ML-r2SCAN+rVV10 gives a Li(110) coating on Nb₂O₅(111) (remark: this method failed a lab check) a work of separation W_sep of 2.1 J/m2.
ML-r2SCAN+rVV10 gives Fr₂Co₂AgBiBr₁₀ [Fm3̄m] (remark: without LO-TO splitting) a maximum zone-center phonon frequency (no LO-TO splitting) of 205 cm^-1.
ML-PBEsol predicts that Mg3In [Pm-3m] has a shear modulus G of 21 GPa.
ML-r2SCAN+D3 predicts that amorphous Si₃₈Ga₆₂ (remark: a learned potential made the glass) has a predicted band gap excluding tail states of 1.7 eV.
ML-r2SCAN+rVV10 gives U₂Ga₃Hg₄Te₈Pd [P4/nmm] a predicted electronic band gap of 0.0 eV.
ML-r2SCAN+rVV10 predicts that bilayer CaPSe3 (remark: this method failed a lab check) has an ideal work of separation of 0.21 J/m2.
ML-r2SCAN gives neutral V_N in CsAlTaSi₂N₅ [Cm] (N-rich) a ΔE_f of 4.6 eV.
ML-r2SCAN predicts that Y₃Hf₆Ga₇Au₄ [Amm2] has a plasma frequency ω_p of 2.3 eV.
ML-r2SCAN+rVV10 predicts that C₂₄H₄₀N₂O₁₂ [P1̄] has an effective mass of holes of 12 m_0.
ML-r2SCAN+rVV10 predicts that Ga₂AlP₃ [I4̄m2] has a K_0 of 92 GPa.
ML-r2SCAN predicts that FrK4Na4LiF10 [C2/m] has a predicted electronic band gap of 6.6 eV.
ML-HSE06 predicts that amorphous Ge₁₅Sb₁₂Ga₁₁As₅₀Se₁₂ (remark: a learned potential made the glass) has a predicted band gap excluding tail states of 1.6 eV.
ML-r2SCAN predicts that PtW on amorphous HfO2 (remark: a learned potential made the glass; this method failed a lab check) has an effective workfunction Φ_eff of 4.4 eV.
ML-r2SCAN+rVV10 gives the cubic CuCl(110)/rhombohedral CuInO₂(011̄2) interface (remark: this method failed a lab check) a work of separation W_sep of 0.7 J/m2.
ML-HSE06+SOC predicts that the Cd₀.₂₅Mg₀.₇₅Se₀.₇₅Te₀.₂₅/Mg₀.₇₅Hg₀.₂₅Se heterojunction, coherently strained to (001)-oriented InP (remark: this method failed a lab check) has a conduction band step from Cd₀.₂₅Mg₀.₇₅Se₀.₇₅Te₀.₂₅ to Hg₀.₂₅Mg₀.₇₅Se of -0.5 eV.
ML-r2SCAN+rVV10 predicts that Co₂Te [C2] has a predicted electronic band gap of 0.0 eV.
ML-r2SCAN with hybrid band edges predicts that amorphous Y2O3 on InAlAs2 (remark: a learned potential made the glass; this method failed a lab check) has a ΔE_c (barrier for electrons) of 1.6 eV.
ML-r2SCAN predicts that amorphous Fe₅₅Si₃₈B₇ (remark: a learned potential made the glass; the modulus is about 15% above a fully relaxed glass's) has a Young's modulus of 176 GPa.
ML-r2SCAN gives a pair of Bi_Cr and Cr_Bi antisite defects in Cr₄C₂BiP [P6̄m2] (charge: 0) a swap energy ΔE_swap for two nearby atoms of 3.7 eV.
ML-r2SCAN with HSE06 band edges predicts that an Y₂C contact to GaN(0001) (remark: this method failed a lab check) has an electron injection barrier of 0.9 eV.
ML-r2SCAN+rVV10 gives W₃Mo₂₂S₄₇ [C2] a predicted electronic band gap of 0.5 eV.
ML-r2SCAN with hybrid band edges gives amorphous Sc0.8Er0.2O1.5 on monolayer WSe2 (remark: a learned potential made the glass; this method failed a lab check; 4f levels left out) a ΔE_c (barrier for electrons) of 2.2 eV.
ML-HSE06 predicts that MgHf(BO₃)₂ [R3̄] has a predicted electronic band gap of 7.0 eV.
ML-r2SCAN with HSE06 band edges gives a TiNi contact to Ge(100) (remark: this method failed a lab check) an electron injection barrier of 0.4 eV.
ML-r2SCAN with HSE06 band edges predicts that Na_Ba in BaY₂S₄ [Pnma] (in the growth that favours it most) (remark: further charges may be stable) has a ΔH_f (E_F = E_VBM + E_g/2) of 0.1 eV.
ML-r2SCAN+rVV10 with HSE06 band edges gives δ-NbN(100) on a rhombohedral InSe(0001) substrate, coincidence cell 2 (remark: this method failed a lab check) an electron injection barrier of -0.2 eV.
ML-HSE06 gives Cs₄LiNbSe₄O₁₇ [P2₁] an electronic part of the relative permittivity (ε_el) of 2.6.
ML-HSE06+SOC predicts that the Al₀.₇₅Ga₀.₂₅As₀.₈₁₂₅P₀.₁₈₇₅/Ga₀.₉₃₇₅Al₀.₀₆₂₅As heterojunction, coherently strained to (001)-oriented GaAs (remark: this method failed a lab check) has a conduction band step from Al₀.₇₅Ga₀.₂₅As₀.₈₁₂₅P₀.₁₈₇₅ to Al₀.₀₆₂₅Ga₀.₉₃₇₅As of -0.1 eV.
ML-r2SCAN gives amorphous La47Zn42Ti11 oxide (remark: a learned potential made the glass) an ε_s of 21.
an ML model of a learned potential gives amorphous Si₀.₉₅Y₀.₀₅O₁.₆₉₃N₀.₁₈₈ a ρ_mass of 2.4 g/cm³.
ML-r2SCAN+rVV10 with HSE06 band edges predicts that tetragonal Cr₅B₃(001) on a tetragonal Bi₂O₂Se(101) substrate, coincidence cell 2 (remark: this method failed a lab check) has an electron injection barrier of -0.7 eV.
ML-r2SCAN+rVV10 gives amorphous Ta47Ge31Ti22 oxide (remark: a learned potential made the glass) a Young's modulus of 81 GPa.